Predictions of a model fitted to DFT:

Calculations on monoclinic TiRuRh2Se8 [P2/m] with ML-r²SCAN yield an imaginary dielectric function ε_2 (interband only) at 1.25 eV of 10.9. Calculations on amorphous Ta76Hf20Nb4 oxide with ML-r2SCAN+rVV10 (remark: a learned potential made the glass) yield an average number of nearest neighbors per cation of 5.79. With ML-r2SCAN+rVV10 with HSE06 band edges, we obtain for cubic GaAs(110) on tetragonal CuInSe2(110), fit 2 a conduction band step from CuInSe2 to GaAs of 0.89 eV. Calculations on Sr2BaSnSe4 [P2/m] with ML-r2SCAN+rVV10 and r2SCAN yield an intensity of the strongest IR band of 388 km/mol. Calculations on tetragonal Os3AlRb6F21 [P4/mmm] with ML-r²SCAN yield an electron mass m* in the basal (ab) plane of 45 mₑ. Calculations on the (331) surface of cubic Mg2Ge (dimagnesium germanide) [Fm-3m] with ML-r²SCAN yield a predicted energy gap at the surface of 0.41 eV. With ML-r²SCAN, we obtain for BaCoN3 [C2/m] (at 300 K) a median τ of heat-carrying phonons of 5.8 ps. Calculations on monoclinic Cr2V6Ra2S13 [C2/m] with ML-r2SCAN+rVV10 yield a spacing of the two lowest conduction bands in the spin channel of the CBM of 0.03 eV.